compound  space group  case  method  remark  result
LiTiV2O6  P1  -  ML-r2SCAN+U  -  mean electron effective mass 6 electron masses
Ti3Pd2Cu  Cmmm, #65  -  ML-DFT-r2SCAN  -  bulk modulus 154 GPa
melt-quenched amorphous Al30.6Hf5.2Sr4O60.2  -  -  ML-DFT-r2SCAN  a learned potential made the glass  static dielectric constant 10
amorphous Sr58Ga42 oxide  -  -  ML-r2SCAN with HSE06's shift  a learned potential made the glass; this method failed a lab check  predicted Tauc gap 3.9 eV
Hf2Sn6Hg2TeO21  C2/c  -  ML-PBE0  without LO-TO splitting  highest zone-center phonon frequency 788 cm⁻¹
melt-quenched amorphous Hf20.3Sc8.3Si6.5Al1.1O56.2N7.7  -  -  ML-DFT-r2SCAN  a learned potential made the glass  static dielectric constant 17
monolayer BiOCl on Cd(0001)  -  -  ML-r2SCAN+rVV10 with HSE06 band edges  this method failed a lab check  electron barrier -0.4 eV
NiTiTeO6  P42nm  -  ML-DFT-r2SCAN  without LO-TO splitting  highest zone-center phonon frequency 804 cm⁻¹
Zn3Hg2Te5  C2, #5  -  ML-DFT-r2SCAN  -  bulk modulus 46 GPa
Al(001)/KTaO3(110) (cubic perovskite structure) interface  -  -  ML-r2SCAN+rVV10 with HSE06 band edges  -  electron barrier -0.5 eV
film of LaC2 on AlGaN2(000-1)  -  -  ML-r2SCAN with HSE06 band edges  this method failed a lab check  electron barrier 1.9 eV
SrGd14Hf14O51  P-31m, #162  -  ML-DFT-r2SCAN  -  bulk modulus 175 GPa
film of LaPd5 on GaAs(110)  -  -  ML-DFT-r2SCAN  -  interface energy -0.1 J/m²
SrRh2Se4(001) slab  P21/m, #11  -  an ML model of the study of adsorption in HSE06+D4 (starting from r2SCAN+rVV10's structures)  -  adsorption energy of S by HSE06+D4 -0.3 eV
junction between Cd0.6875Zn0.3125Se and InP0.9375As0.0625, (001) orientation, at the in-plane lattice constant of InP  -  -  ML-HSE06 with spin–orbit coupling  this method failed a lab check  electron barrier from the first layer into the second 0.1 eV
melt-quenched amorphous barium-germanium-selenium (48 at.% Ba, 20 at.% Ge and 32 at.% Se)  -  -  ML-r2SCAN+rVV10  a learned potential made the glass  Young's modulus 30 GPa
AgZn2InTe4  I-42m, #121  vacancy on the Ag sublattice (V_Ag), under the most favorable growth conditions for the defect  ML-r2SCAN+rVV10 with HSE06 band edges  further charges may be stable  formation energy with Fermi level in mid gap 0.0 eV
bilayer TaS2Br2  -  -  ML-r2SCAN+rVV10  this method failed a lab check  work of separation 0.22 J/m²
Ga2AsP2N7(010) slab  C2/m, #12  -  ML-DFT-r2SCAN  -  ionization potential 5.7 eV
Al2SnS  I-42d, #122  substitutional Mg on the Al site (Mg_Al)  ML-r2SCAN with HSE06 band edges  further charges may be stable  transition level above valence band (0/-1) 0.7 eV
C32H28F6N8O4Zn  P-1  V on F's site  ML-r2SCAN+rVV10 with HSE06 band edges  further charges may be stable  transition level above valence band (0/-1) 3.5 eV
junction between Mg0.75Hg0.25S and In0.1875Al0.625Ga0.1875P, (001) orientation, at the in-plane lattice constant of GaAs  -  -  ML-HSE06 with spin–orbit coupling  this method failed a lab check  electron barrier from the first layer into the second 0.3 eV
spinel Ni2GeO4  -  migration of the Ni vacancy, ion charge: 2, path: the easiest  ML-r2SCAN+U on a learned potential's paths  -  migration barrier 1.0 eV
melt-quenched amorphous Si18.6Mg11.5Zr7.1O62.8  -  -  ML-r2SCAN+rVV10  a learned potential made the glass  formation energy -3.1 eV/atom